Estimates for ideal, clean interfaces

Within surrogate r2SCAN+rVV10, hexagonal LaCu2(0001)/hexagonal MoP(10-11) is found to have a work of interfacial separation of 3.06 J m-2.